Output of a DFT surrogate for materials that may not exist (not first-principles results):

[ML-r2SCAN] ZrW4C5 (R-3m), (01-12) surface plane: vacuum work function = 4.43 eV
[ML-r2SCAN] Ti2GeO6 (I4/m), (110) surface: surface energy = 0.71 J m-2